# Surrogate-model predictions for known or invented materials (not simulated directly)

We ran ML-r²SCAN+rVV10 on amorphous Ge18Te68As14 (remark: a learned potential made the glass) and found that its ρ is 5.36 g/cm^3.